Machine-learning estimates, not calculations

Task: estimate the ML-predicted r2SCAN+rVV10 result for the V2C (110)/tetragonal ZrO2 (001) interface (remark: this method failed a lab check: work of separation).
Answer: work of separation 2.7 J/m²

Q: What does ML-predicted r2SCAN+rVV10 give for F-43m ScNiBi(110) on P42/mnm TiO2(110)?
A: The work of separation is 1.8 J/m².

Task: estimate the ML-predicted r2SCAN+rVV10 result for the NbGa3 (101)/HfRu (110) interface.
Answer: work of separation 3.7 J/m²

Q: What does ML-predicted r2SCAN+rVV10 give for the CoSn2 (100)/β-W (111) interface?
A: The work of separation is 3.9 J/m².